Estimates for ideal, clean interfaces

Q: What does estimated r²SCAN+rVV10 give for NdCd(110)/Sr3P4(110) (remark: this method failed a lab check: work of separation)?
A: The ideal work of separation is 1.38 J/m².

Q: What does estimated r²SCAN+rVV10 give for ZrS(001)/InSe(0001) (P6_3/mmc) (remark: this method failed a lab check: work of separation)?
A: The ideal work of separation is 0.46 J/m².

Q: What does estimated r²SCAN+rVV10 give for Sb(01-15)/PbSe(110) (remark: this method failed a lab check: work of separation)?
A: The ideal work of separation is 0.39 J/m².

Task: estimate the estimated r²SCAN+rVV10 result for P-31m Ta2N(0001) on P6222 NbSi2(0001).
Answer: ideal work of separation 5.1 J/m²

Q: What does estimated r²SCAN+rVV10 give for In(101)/PtTe2(0001)?
A: The ideal work of separation is 0.63 J/m².

Task: estimate the estimated r²SCAN+rVV10 result for β-W(100)/CuAlTe2(110) (remark: this method failed a lab check: work of separation).
Answer: ideal work of separation 2.46 J/m²

Task: estimate the estimated r²SCAN+rVV10 result for cubic ZnS(111)A/BaMg2As2(0001).
Answer: ideal work of separation 0.74 J/m²

Task: estimate the estimated r²SCAN+rVV10 result for Hf2Si(001)/WSi2(001).
Answer: ideal work of separation 4.52 J/m²

Q: What does estimated r²SCAN+rVV10 give for Im-3m Ra(100) on Pnma GeSe(001) (remark: this method failed a lab check: work of separation)?
A: The ideal work of separation is 1.53 J/m².

Q: What does estimated r²SCAN+rVV10 give for Fd-3m NdMg2(111) on P63/mmc Na3Sb(10-10) (remark: this method failed a lab check: work of separation)?
A: The ideal work of separation is 0.74 J/m².

Q: What does estimated r²SCAN+rVV10 give for I-42m V3S(110) on I41/amd Mo2N(001)?
A: The ideal work of separation is 3.17 J/m².

Task: estimate the estimated r²SCAN+rVV10 result for Tm2O2S(0001)/LaOS(111).
Answer: ideal work of separation 0.73 J/m²

Q: What does estimated r²SCAN+rVV10 give for PrCd(100)/Ge(100) (remark: this method failed a lab check: work of separation)?
A: The ideal work of separation is 2.92 J/m².

Q: What does estimated r²SCAN+rVV10 give for Ti(0001) on top of B-terminated HfB2(0001) (aluminium diboride type) (remark: this method has passed no lab check, and failed one on pairs that react)?
A: The ideal work of separation is 6.85 J/m².

Q: What does estimated r²SCAN+rVV10 give for Mo3Si(111)/InN(0001)A (remark: this method failed a lab check: work of separation)?
A: The ideal work of separation is 4.05 J/m².

Q: What does estimated r²SCAN+rVV10 give for Ca(001) on top of HfGeO4(001) (scheelite type) (remark: this method failed a lab check: a work of adhesion's change between two substrates)?
A: The ideal work of separation is 2.81 J/m².

Q: What does estimated r²SCAN+rVV10 give for R-3m Bi4Te3(10-11) on P-3m1 Hf2N2S(01-11)?
A: The ideal work of separation is 0.46 J/m².

Q: What does estimated r²SCAN+rVV10 give for Ru(0001)/Ga3PO7(11-20) (remark: this method failed a lab check: work of separation)?
A: The ideal work of separation is 2.34 J/m².

Q: What does estimated r²SCAN+rVV10 give for NiSi2(111)/K3P(0001) (remark: this method failed a lab check: work of separation)?
A: The ideal work of separation is 0.73 J/m².

Task: estimate the estimated r²SCAN+rVV10 result for ScRh3(111)/Tm(0001).
Answer: ideal work of separation 4.01 J/m²

Task: estimate the estimated r²SCAN+rVV10 result for Pt(111)/InI(001) (remark: this method failed a lab check: work of separation).
Answer: ideal work of separation 1.42 J/m²

Task: estimate the estimated r²SCAN+rVV10 result for Pt(111) on NbSi2(11−21) (C40 structure) (remark: this method has passed no lab check, and failed one on pairs that react).
Answer: ideal work of separation 4.74 J/m²

Task: estimate the estimated r²SCAN+rVV10 result for LaScO3(100)/ZnSnP2(110).
Answer: ideal work of separation 1.3 J/m²

Task: estimate the estimated r²SCAN+rVV10 result for CdGeAs2(110)/HgCdO2(100).
Answer: ideal work of separation 0.92 J/m²